Estimates for ideal, clean interfaces

Formula	Functional	Remark	Work per unit area to separate the interface into two free surfaces [J m⁻²]
HfC(100) [Fm-3m]/ZrSi(010) [Cmcm]	ML-estimated r2SCAN+rVV10	-	2
AcCl3(10-10) [P6_3/m]/KF(100) [Fm-3m]	ML-estimated r2SCAN+rVV10	-	0.3
Im-3m Cs(111) on P63/mmc BaAgSb(0001)	ML-estimated r2SCAN+rVV10	this method failed a lab check: work of separation	0.5
Pm-3m UO3(100) on Fm-3m CaSe(100)	ML-estimated r2SCAN+rVV10	-	0.6
Rh(100) [Fm-3m]/PtGe(101) [Pnma]	ML-estimated r2SCAN+rVV10	-	3.9
CdSe(10-10) [P6_3mc]/TlAgTe(001) [Pnma]	ML-estimated r2SCAN+rVV10	-	0.5
PbZrO3(001) [Pbam]/PbClF(001) [P4/nmm]	ML-estimated r2SCAN+rVV10	-	1
SrMg(100) [Pm-3m]/Si(110) [Fd-3m]	ML-estimated r2SCAN+rVV10	this method failed a lab check: work of separation	2.3
TaN(10-10) [P-6m2]/CoAl2O4(100) [Fd-3m]	ML-estimated r2SCAN+rVV10	this method failed a lab check: work of separation	1.8
ThCl4(101) [I4_1/amd]/PbF2(110) [Fm-3m]	ML-estimated r2SCAN+rVV10	-	0.6
Fm-3m Ca(111) on P-3m1 Co2AlSi2(0001)	ML-estimated r2SCAN+rVV10	-	3
Ta2C(10-10) [P-3m1]/InN(10-10) [P6_3mc]	ML-estimated r2SCAN+rVV10	this method failed a lab check: work of separation	3.8
CaMg2Sb2(0001) [P-3m1]/ZnGeAs2(110) [I-42d]	ML-estimated r2SCAN+rVV10	-	0.8
I4/mmm VNi3(112) on P4/mmm NbIr(101)	ML-estimated r2SCAN+rVV10	-	5
Fm-3m ScN(100) on R-3m BaNiF6(10-10)	ML-estimated r2SCAN+rVV10	-	1.6
Pt2Si(101) [I4/mmm]/YGe3(001) [Cmcm]	ML-estimated r2SCAN+rVV10	-	2.6